Estimates, from a fitted model

For each compound: ML-estimated atomic volume Ω [Å³ per atom]; ML-estimated thermal conductivity [W/(m K)]; ML-estimated Young's modulus E [GPa]
triclinic Al1 As2 Li1 Se7 [P-1] is 25.6 1.0 29
Ba2 Cu1 F14 Fe2 Sr1 is 13.93 1.4 64
Cd1 Ir3 is 15.21 29 260
CsH<sub>2</sub>C<sub>18</sub>Br<sub>2</sub>O<sub>2</sub>F<sub>5</sub> is 14.12 2.1 13
Li<sub>0.1</sub>Pr<sub>0.9</sub>Zn is 24.4 8 56
As2 Ca1 Mg1 Zn1 is 22.1 2.8 90
Tl3(Cu4Se3)2 is 20.0 1.8 38
K1 P1 Se4 Te2 Zn3 is 27.5 0.9 36
EuFe2 is 17.47 10 90
Ba2Ni2Ag2Se2O11 is 14.06 1.4 80
Ag1 S1 Se1 Y1 is 23.6 0.9 62
Ag1 C5 Cs2 Mg1 N5 S5 is 22.5 1.0 20
ErPt [Pm-3m] is 20.7 35 110
MgSnMo3O12 is 15.59 2.4 68
PCuC2 is 14.26 10 80
tetragonal Cu2 Fe1 Zn1 [P4/mmm] is 12.51 54 120
Ag1 C1 Na1 O3 is 12.45 1.1 47
triclinic As1 C2 Li10 N3 O7 [P-1] is 10.12 1.8 75
K1 S2 Ti1 is 20.9 2.0 90
Al13 Au1 Ba1 La3 Rh4 is 19.33 14 140
Ge1 La2 O7 Zn2 is 13.71 2.1 130
hexagonal MoTe<sub>1.96</sub>Yb<sub>0.04</sub> [P6<sub>3</sub>/mmc] is 25.0 12 70
Ge2 Rh1 Sc1 is 16.57 12 160
Ga1 H2 N1 is 11.11 11 59
Al2 F9 K1 Mg1 is 12.02 3.6 110
F1 H4 N1 Na1 O3 P1 is 9.74 1.0 39
Bi5 O12 Pr3 is 16.61 1.2 90
Mg2.94Ag0.06Sb2 is 26.3 1.6 41
Au1 Cl2 I1 N4 O12 is 15.50 1.2 19
Na3 S11 Ta2 is 22.7 1.3 31
Ba1 Ge2 S3 is 25.3 0.9 46
Bi3 F1 O4 is 16.51 1.2 67